Surrogate-model predictions

At the ML-predicted r²SCAN+rVV10 level, Cmcm NbB(001) on P4/mmm MnPd(101) shows a work of separation W_sep of 3.69 J m-2.